Estimates for ideal, clean interfaces

ML-predicted r²SCAN+rVV10 run on orthorhombic PtSi(100) on a hexagonal AlN(0001)A substrate (remark: this method failed a lab check: work of separation) finished: work of separation = 4.03 J/m²